rhombohedral MgS<sub>4</sub>Zn<sub>3</sub> (space group R3m) / ML-r2SCAN+rVV10, quasi-harmonic to first order / direction-averaged linear expansion coefficient α<sub>L</sub>(300 K) computed with the r2SCAN functional: 6 10⁻⁶/K